Properties predicted by machine learning for possibly hypothetical materials (not first-principles results)

crystal, symmetry, theory, E_vac − EF [eV]
(01-18)-oriented La₂Pd₃Ru surface, R-3m, ML-r²SCAN, 3.15